formula	method	remark	Ec − EF at the interface [eV]
rubidium calcium fluoride (100) [Pm-3m] with a ScNi2(110) [Fd-3m] overlayer	ML-r2SCAN+rVV10 with HSE06 band edges	this method failed a lab check	1.36